Machine-learning estimates, not calculations

formula & theory & remark & work of separation [J/m²] \\
\hline
FePt(001) [P4/mmm]/SrNbO3(010) [Pnma] & surrogate r2SCAN+rVV10 & - & 3.1 \\
P63/mmc Mg(0001) on Pnma GdGaO3(110) & surrogate r2SCAN+rVV10 & this method failed a lab check: work of separation & 1.19 \\